According to ML-r2SCAN+rVV10, HgTlBe3Ca2Br13 (space group P-31m) has an elastic constant (C13) of 13 GPa.